Rough figures, taken from calculations and perturbed at random

Q: What does approximate HSE06 give for the S_O–Y_Hf complex in monoclinic hafnium dioxide [P21/c] (remark: a level of S_O–Y_Hf may be missing)?
A: The charge-state transition level (-1/+1) under the CBM is 3.39 eV.

Task: estimate the approximate HSE06 result for the S_C–S_C complex in diamond (carbon).
Answer: charge-state transition level (+1/+2) under the CBM 2.71 eV

Q: What does approximate HSE06 give for the C_Si–O_C complex in 3C-carborundum [F-43m] (remark: at or just beyond a band edge in HSE06)?
A: The charge-state transition level (0/+1) under the CBM is 0.02 eV.

Task: estimate the approximate HSE06 result for the O_N–Ti_Al complex in aluminium nitride (AlN).
Answer: charge-state transition level (0/+1) under the CBM 1.7 eV